# Approximate values from a learned model for possibly hypothetical materials

ML-DFT-r2SCAN predicts that ScGa6Al2 in P21/c has a predicted energy band gap of 0.00 eV.

ML-DFT-r2SCAN predicts that crystalline Pd3Zr on amorphous Al2O3 (remark: a learned potential made the glass) has a rigid work of separation of 2.59 J/m^2.

ML-DFT-r2SCAN predicts that Al2Ga4Mo3Cl6 in P4mm has a predicted energy band gap of 0.00 eV.

ML-r²SCAN+rVV10 gives the molybdenum disilicide (110)–1L zirconium trisulfide interface an unrelaxed W_sep of 1.48 J/m^2.

ML-DFT-HSE06 gives SD-Li2PO2N an ε_s of 6.40.

ML-DFT-HSE06 predicts that GeAsSbTeSe glass (atomic ratio Ge:As:Sb:Te:Se = 4:31:14:38:13) (remark: a learned potential made the glass) has a predicted E_g (without band tails) of 1.47 eV.

ML-DFT-r2SCAN predicts that a (111) slab of Ni2CoMn in Fm-3m has a work function φ of 4.17 eV.

ML-DFT-HSE06 predicts that MnSe2O5 in Pbcn has an optical dielectric constant of 3.46.